# A fitted model's guesses for possibly hypothetical materials

According to ML-r2SCAN, quasi-harmonic to first order, orthorhombic intermetallic Sc6Zn5Rh3 (Cmc2_1) has a direction-averaged linear expansion coefficient αL(300 K) computed with the r2SCAN functional of 12.8 ppm/°C.